## film of amorphous Nb<sub>0.8</sub>Hf<sub>0.2</sub>O<sub>2.06</sub>N<sub>0.23</sub> on 4H-SiC
ML-r²SCAN with hybrid band edges results
remark: a learned potential made the glass; this method failed a lab check
CBM of Nb<sub>0.8</sub>Hf<sub>0.2</sub>O<sub>2.06</sub>N<sub>0.23</sub> relative to 4H-SiC: -0.36 eV

## film of amorphous Ta<sub>0.8</sub>Nd<sub>0.2</sub>O<sub>2.3</sub> on Ge
ML-r²SCAN with hybrid band edges results
remark: a learned potential made the glass; this method failed a lab check; 4f levels left out
CBM of Ta<sub>0.8</sub>Nd<sub>0.2</sub>O<sub>2.3</sub> relative to Ge: 1.92 eV

## film of amorphous Nb<sub>0.8</sub>Tb<sub>0.2</sub>O<sub>2.3</sub> on GaN
ML-r²SCAN with hybrid band edges results
remark: a learned potential made the glass; this method failed a lab check; 4f levels left out
CBM of Nb<sub>0.8</sub>Tb<sub>0.2</sub>O<sub>2.3</sub> relative to GaN: 0.95 eV

## film of amorphous Ca<sub>0.9</sub>P<sub>0.1</sub>O<sub>1.05</sub> on GaN
ML-r²SCAN with hybrid band edges results
remark: a learned potential made the glass; this method failed a lab check
CBM of Ca<sub>0.9</sub>P<sub>0.1</sub>O<sub>1.05</sub> relative to GaN: 1.36 eV

## film of amorphous La<sub>0.8</sub>Dy<sub>0.2</sub>O<sub>1.5</sub> on GaN
ML-r²SCAN with hybrid band edges results
remark: a learned potential made the glass; this method failed a lab check; 4f levels left out
CBM of La<sub>0.8</sub>Dy<sub>0.2</sub>O<sub>1.5</sub> relative to GaN: 1.63 eV

## amorphous Si0.9Er0.1O1.67N0.19 on 4H-SiC
ML-r²SCAN with hybrid band edges results
remark: a learned potential made the glass; this method failed a lab check; 4f levels left out
CBM of Si<sub>0.9</sub>Er<sub>0.1</sub>O<sub>1.67</sub>N<sub>0.19</sub> relative to 4H-SiC: 2.59 eV

## film of amorphous InLaO<sub>3</sub> on InAs
ML-r²SCAN with hybrid band edges results
remark: a learned potential made the glass; this method failed a lab check
CBM of InLaO<sub>3</sub> relative to InAs: 1.71 eV

## film of amorphous Si<sub>2</sub>P<sub>2</sub>O<sub>9</sub> on GaN
ML-r²SCAN with hybrid band edges results
remark: a learned potential made the glass; this method failed a lab check
CBM of Si<sub>2</sub>P<sub>2</sub>O<sub>9</sub> relative to GaN: 4.45 eV

## film of amorphous Si<sub>0.8</sub>Sc<sub>0.2</sub>O<sub>1.16</sub>N<sub>0.5</sub> on 1L WS<sub>2</sub>
ML-r²SCAN with hybrid band edges results
remark: a learned potential made the glass; this method failed a lab check
CBM of Si<sub>0.8</sub>Sc<sub>0.2</sub>O<sub>1.16</sub>N<sub>0.5</sub> relative to WS<sub>2</sub>: 2.08 eV

## amorphous Sn0.8B0.2O1.9 on GaN
ML-r²SCAN with hybrid band edges results
remark: a learned potential made the glass; this method failed a lab check
CBM of Sn<sub>0.8</sub>B<sub>0.2</sub>O<sub>1.9</sub> relative to GaN: -0.81 eV

## film of amorphous La<sub>0.9</sub>Ta<sub>0.1</sub>O<sub>1.37</sub>N<sub>0.15</sub> on GaN
ML-r²SCAN with hybrid band edges results
remark: a learned potential made the glass; this method failed a lab check
CBM of La<sub>0.9</sub>Ta<sub>0.1</sub>O<sub>1.37</sub>N<sub>0.15</sub> relative to GaN: 1.48 eV

## film of amorphous Dy<sub>0.7</sub>Lu<sub>0.3</sub>O<sub>0.91</sub>N<sub>0.39</sub> on GaN
ML-r²SCAN with hybrid band edges results
remark: a learned potential made the glass; this method failed a lab check; 4f levels left out
CBM of Dy<sub>0.7</sub>Lu<sub>0.3</sub>O<sub>0.91</sub>N<sub>0.39</sub> relative to GaN: 0.82 eV